Surrogate-model predictions

We ran ML-predicted r2SCAN+rVV10 on Cmcm NbB(010) on I41/amd YVO4(100) (remark: this method failed a lab check: work of separation) and found that its work of separation W_sep is 1.99 J/m².

We ran ML-predicted r2SCAN+rVV10 on tetragonal Ti₅Se₄(110) on top of rhombohedral NaLuS₂(10-14) (remark: this method failed a lab check: work of separation) and found that its work of separation W_sep is 0.52 J/m².

We ran ML-predicted r2SCAN+rVV10 on hexagonal Hf₂S(0001) on top of tetragonal Ni₂B(101) and found that its work of separation W_sep is 4.88 J/m².

We ran ML-predicted r2SCAN+rVV10 on cubic LaRu₂(110) on top of cubic ErMg(110) and found that its work of separation W_sep is 3.25 J/m².

When Im-3m Ir3Ge7(100) on Fm-3m KH(100) is calculated with ML-predicted r2SCAN+rVV10 (remark: this method failed a lab check: work of separation), the work of separation W_sep is 0.97 J/m².

We ran ML-predicted r2SCAN+rVV10 on Fd-3m C(111) on R-3m KLaTe2(0001) and found that its work of separation W_sep is 0.79 J/m².

We ran ML-predicted r2SCAN+rVV10 on tetragonal Mn₂Au(001) on top of trigonal NiTe₂(0001) and found that its work of separation W_sep is 1.91 J/m².

When cubic K₂PtCl₆(110) on top of trigonal Er₂O₂Se(0001) is calculated with ML-predicted r2SCAN+rVV10, the work of separation W_sep is 0.35 J/m².

When P-6m2 WC(11-20) on I41/amd LuPO4(110) is calculated with ML-predicted r2SCAN+rVV10 (remark: this method failed a lab check: work of separation), the work of separation W_sep is 1.85 J/m².

We ran ML-predicted r2SCAN+rVV10 on Ag(001) on Ta2C(0001) (anti-CdI2 structure) (remark: this method has passed no lab check, and failed one on pairs that react) and found that its work of separation W_sep is 3.27 J/m².

We ran ML-predicted r2SCAN+rVV10 on cubic LaP(100) on top of cubic UO₃(100) and found that its work of separation W_sep is 1.51 J/m².

We ran ML-predicted r2SCAN+rVV10 on hexagonal LaGa₂(10-12) on top of tetragonal NbPd₃(001) and found that its work of separation W_sep is 2.94 J/m².

When orthorhombic Bi₂Al₄O₉(100) on top of cubic RbGeI₃(110) is calculated with ML-predicted r2SCAN+rVV10, the work of separation W_sep is 0.8 J/m².

When P4/nmm SnO(001) on R-3 BiI3(0001) is calculated with ML-predicted r2SCAN+rVV10, the work of separation W_sep is 0.23 J/m².

We ran ML-predicted r2SCAN+rVV10 on P21/m ZrTe3(001) on P63/mmc Ta2AlC(0001) and found that its work of separation W_sep is 2.09 J/m².

We ran ML-predicted r2SCAN+rVV10 on Pm-3m TbMg(100) on P6/mmm ZrB2(0001) and found that its work of separation W_sep is 4.04 J/m².